# Values estimated by a neural network for materials that may not exist (not first-principles results)

We ran ML-r2SCAN+rVV10 on 1L-MoSSe (Se side down) supported on VS2 and found that its energy per unit area to separate the interface into unrelaxed slabs is 0.3 J/m^2.
We ran ML-r2SCAN+rVV10 on monolayer ZrSe3 on Cu(110) and found that its energy per unit area to separate the interface into unrelaxed slabs is 1.6 J/m^2.
We ran ML-r2SCAN+rVV10 on 1L-HfS2 supported on Sn(101) and found that its energy per unit area to separate the interface into unrelaxed slabs is 0.4 J/m^2.
We ran ML-r2SCAN+rVV10 on 1L-MoTe2 supported on ZrSiSe and found that its energy per unit area to separate the interface into unrelaxed slabs is 0.3 J/m^2.
When 1L-ZrS2 supported on Ir(111) is calculated with ML-r2SCAN+rVV10, the energy per unit area to separate the interface into unrelaxed slabs is 1.7 J/m^2.
We ran ML-r2SCAN+rVV10 on 1L-PdSe2 supported on Cu(100) and found that its energy per unit area to separate the interface into unrelaxed slabs is 2.0 J/m^2.
We ran ML-r2SCAN+rVV10 on monolayer PtS2 on Al(100) and found that its energy per unit area to separate the interface into unrelaxed slabs is 0.8 J/m^2.
We ran ML-r2SCAN+rVV10 on 1L-α-In2Se3 (tetrahedral In down) supported on Nb(110) and found that its energy per unit area to separate the interface into unrelaxed slabs is 5.5 J/m^2.
When 1L-ZrSe3 supported on MoSi2(110) is calculated with ML-r2SCAN+rVV10, the energy per unit area to separate the interface into unrelaxed slabs is 1.5 J/m^2.
We ran ML-r2SCAN+rVV10 on monolayer MoSe2 on ZrN(100) and found that its energy per unit area to separate the interface into unrelaxed slabs is 1.1 J/m^2.
We ran ML-r2SCAN+rVV10 on 1L-MoS2 supported on TiSe2 and found that its energy per unit area to separate the interface into unrelaxed slabs is 0.3 J/m^2.
When monolayer α-In2Se3 (octahedral In down) on Au(111) is calculated with ML-r2SCAN+rVV10, the energy per unit area to separate the interface into unrelaxed slabs is 0.7 J/m^2.